# Predictions of a model fitted to DFT for known or invented materials

With ML-HSE06, we obtain for ZrNbWN₅ (Pmmn) an estimated Eg of 1.69 eV.
With ML-HSE06, we obtain for ordered W₀.₇₅Mo₀.₂₅Te₀.₅Se₁.₅ (R3m) an estimated Eg of 1.07 eV.